Machine-learning estimates for materials that may not exist:

InP (P6₃mc, No. 186), scandium substitutional on indium (Sc_In), under the most favorable growth conditions for the defect by ML-r2SCAN+rVV10 with HSE06 band edges (remark: further charges may be stable) → formation energy with the Fermi level at midgap 1.25 eV
Sr₂MgAs₂ (Cmc2₁, No. 36), oxygen substitutional on arsenic (O_As), under the most favorable growth conditions for the defect by ML-r2SCAN+rVV10 with HSE06 band edges (remark: further charges may be stable) → formation energy with the Fermi level at midgap 1.60 eV
Na8TaNb7O24 (R3), Ho on Na's site, in the growth that favours it most by ML-r2SCAN with HSE06 band edges (remark: further charges may be stable) → formation energy with the Fermi level at midgap -2.29 eV
CdGaSbSe (R3m, No. 160), nitrogen substitutional on selenium (N_Se), under the most favorable growth conditions for the defect by ML-r2SCAN+rVV10 with HSE06 band edges (remark: further charges may be stable) → formation energy with the Fermi level at midgap 1.84 eV
K₃VO₃S (P2₁/m, No. 11), samarium substitutional on potassium (Sm_K), under the most favorable growth conditions for the defect by ML-r2SCAN with HSE06 band edges (remark: further charges may be stable) → formation energy with the Fermi level at midgap 0.55 eV
SbScS (P2₁/c, No. 14), fluorine substitutional on sulfur (F_S), under the most favorable growth conditions for the defect by ML-r2SCAN with HSE06 band edges (remark: further charges may be stable) → formation energy with the Fermi level at midgap 1.24 eV
ordered Sr₂NiMo₀.₅W₀.₅O₆ (P2₁/c, No. 14), molybdenum vacancy defect (Vac_Mo) by an ML model of the study of a defect (r2SCAN, against HSE06's band edges) (remark: further charges may be stable) → E_form (mid-gap Fermi level, growth conditions favoring the defect) 6.34 eV
Ca5In2P6 (Pbam), Ca vacancy, in the growth that favours it most by ML-r2SCAN with HSE06 band edges (remark: further charges may be stable) → formation energy with the Fermi level at midgap 1.52 eV
Ca₃AgTe₂O₁₀ (P4̄2₁m, No. 113), lanthanum substitutional on calcium (La_Ca), under the most favorable growth conditions for the defect by ML-r2SCAN with HSE06 band edges (remark: further charges may be stable) → formation energy with the Fermi level at midgap -0.07 eV
RbGe3As3 (Pnma), S on As's site, in the growth that favours it most by ML-r2SCAN+rVV10 with HSE06 band edges (remark: further charges may be stable) → formation energy with the Fermi level at midgap 1.19 eV
CdBeSn₂As₄ (I4̄, No. 82), oxygen substitutional on arsenic (O_As), under the most favorable growth conditions for the defect by ML-r2SCAN with HSE06 band edges (remark: further charges may be stable) → formation energy with the Fermi level at midgap 3.27 eV
Sc₂SeS₂ (Immm, No. 71), yttrium substitutional on scandium (Y_Sc), under the most favorable growth conditions for the defect by ML-r2SCAN with HSE06 band edges (remark: further charges may be stable) → formation energy with the Fermi level at midgap 0.18 eV
Cs₂RbCa₂F₇ (I4/mmm, No. 139), fluorine antisite on the calcium site (F_Ca), under the most favorable growth conditions for the defect by ML-r2SCAN with HSE06 band edges (remark: further charges may be stable) → formation energy with the Fermi level at midgap -0.33 eV
NbRuSb (F4̄3m, No. 216), sulfur substitutional on antimony (S_Sb), under the most favorable growth conditions for the defect by ML-r2SCAN with HSE06 band edges (remark: further charges may be stable) → formation energy with the Fermi level at midgap 1.53 eV
Ba6CdZr(BO3)6 (R-3), La on Ba's site, in the growth that favours it most by ML-r2SCAN with HSE06 band edges (remark: further charges may be stable) → formation energy with the Fermi level at midgap -0.19 eV
ZnV₂O₆ (C2/m, No. 12), vanadium vacancy defect (Va_V), under the most favorable growth conditions for the defect by ML-r2SCAN with HSE06 band edges (remark: further charges may be stable) → formation energy with the Fermi level at midgap 5.27 eV
GaAl7N8 (Cm), interstitial Al, in the growth that favours it most by ML-r2SCAN with HSE06 band edges (remark: further charges may be stable) → formation energy with the Fermi level at midgap 7.44 eV
ZnGa₄As₄S (R3m, No. 160), platinum substitutional on gallium (Pt_Ga), under the most favorable growth conditions for the defect by ML-r2SCAN with HSE06 band edges (remark: further charges may be stable) → formation energy with the Fermi level at midgap 2.23 eV
Mg5HgS6 (C2/c), N on S's site, in the growth that favours it most by ML-r2SCAN+rVV10 with HSE06 band edges (remark: further charges may be stable) → formation energy with the Fermi level at midgap 3.19 eV
InSbO4·H2O (P-1), O vacancy, in the growth that favours it most by ML-r2SCAN with HSE06 band edges (remark: further charges may be stable) → formation energy with the Fermi level at midgap 0.41 eV
GaAlP2 (P-4m2), Co on Ga's site, in the growth that favours it most by ML-r2SCAN with HSE06 band edges (remark: further charges may be stable) → formation energy with the Fermi level at midgap 1.32 eV
Zn₃W₂O₉ (P2₁/m, No. 11), interstitial sodium atom (Naᵢ) by an ML model of the study of a defect (r2SCAN, against HSE06's band edges, with one trapped carrier's self-interaction removed) (remark: further charges may be stable) → E_form (mid-gap Fermi level, growth conditions favoring the defect) 0.17 eV
Sn(O₂)₂ (I4₁/amd, No. 141), tin self-interstitial (Snᵢ), under the most favorable growth conditions for the defect by ML-r2SCAN with HSE06 band edges (remark: further charges may be stable) → formation energy with the Fermi level at midgap 3.02 eV
Li8PbO6 (R-3), Mg on Li's site, in the growth that favours it most by ML-r2SCAN with HSE06 band edges (remark: further charges may be stable) → formation energy with the Fermi level at midgap 0.48 eV